Machine-learning estimates, not calculations

ZnSe (110) covered by LaScO3 (001) | ML-estimated r2SCAN+rVV10 | ideal work of separation: 1.07 J m⁻²
YAg (110) covered by Nb3Au (100) | ML-estimated r2SCAN+rVV10 | ideal work of separation: 3.13 J m⁻²
Fe2O3 (10-11) covered by Mo5Si3 (100) | ML-estimated r2SCAN+rVV10 (remark: this method failed a lab check: work of separation) | ideal work of separation: 3.35 J m⁻²
SrS (100) covered by K (100) | ML-estimated r2SCAN+rVV10 (remark: this method failed a lab check: work of separation) | ideal work of separation: 0.24 J m⁻²
LaOF (101) covered by LaPb3 (100) | ML-estimated r2SCAN+rVV10 (remark: this method failed a lab check: work of separation) | ideal work of separation: 0.77 J m⁻²
ScAlN2 (110) [wurtzite (10-10)] covered by Mo5Ge3 (110) | ML-estimated r2SCAN+rVV10 (remark: this method failed a lab check: work of separation) | ideal work of separation: 2.24 J m⁻²
TeO2 (100) covered by ThS2 (011) | ML-estimated r2SCAN+rVV10 | ideal work of separation: 1.07 J m⁻²
RbLuS2 (0001) covered by Mg3Sb2 (10-11) | ML-estimated r2SCAN+rVV10 | ideal work of separation: 0.24 J m⁻²
Pnma SrRuO3(010) on P42/n Zr3Ge(100) | ML-estimated r2SCAN+rVV10 | ideal work of separation: 5.23 J m⁻²
RuB2 (100) covered by LaRu2 (111) | ML-estimated r2SCAN+rVV10 | ideal work of separation: 3.43 J m⁻²
LaCd (111) covered by MoP (10-10) | ML-estimated r2SCAN+rVV10 | ideal work of separation: 2.76 J m⁻²
Nb(110) on LaInO3(001) (orthorhombic perovskite structure) | ML-estimated r2SCAN+rVV10 (remark: this method failed a lab check: a work of adhesion's change between two substrates) | ideal work of separation: 3.57 J m⁻²
Au (001) on top of BaF2 (110) | ML-estimated r2SCAN+rVV10 (remark: this method failed a lab check: a work of adhesion's change between two substrates) | ideal work of separation: 0.41 J m⁻²
BaSb2O6 (10-11) covered by Ru5Si3 (100) | ML-estimated r2SCAN+rVV10 (remark: this method failed a lab check: work of separation) | ideal work of separation: 2.05 J m⁻²
LiO (11-20) covered by NiSi2 (110) | ML-estimated r2SCAN+rVV10 (remark: this method failed a lab check: work of separation) | ideal work of separation: 1.05 J m⁻²
OsAl2 (101) covered by PbTe (100) | ML-estimated r2SCAN+rVV10 | ideal work of separation: 1.59 J m⁻²
P-3m1 ZrTe2(0001) on P21/m TaS3(10-2) | ML-estimated r2SCAN+rVV10 | ideal work of separation: 0.2 J m⁻²
ZnGa2O4 (100) covered by HfGe2 (010) | ML-estimated r2SCAN+rVV10 (remark: this method failed a lab check: work of separation) | ideal work of separation: 2.85 J m⁻²
P-6m2 MoC(11-20) on P4/nmm PbClF(001) | ML-estimated r2SCAN+rVV10 (remark: this method failed a lab check: work of separation) | ideal work of separation: 0.72 J m⁻²
Mg2Si (110) covered by Ba2PCl (10-14) | ML-estimated r2SCAN+rVV10 | ideal work of separation: 0.89 J m⁻²
CaZn2P2 (10-11) covered by CaHCl (001) | ML-estimated r2SCAN+rVV10 | ideal work of separation: 0.3 J m⁻²
Rb2PtS2 (013) covered by MgTi2O5 (001) | ML-estimated r2SCAN+rVV10 | ideal work of separation: 0.79 J m⁻²
V (111) covered by SiTe2 (0001) | ML-estimated r2SCAN+rVV10 | ideal work of separation: 3.63 J m⁻²
Ibam Ba2ZnBi2(011) on F-43m BN(110) | ML-estimated r2SCAN+rVV10 | ideal work of separation: 0.75 J m⁻²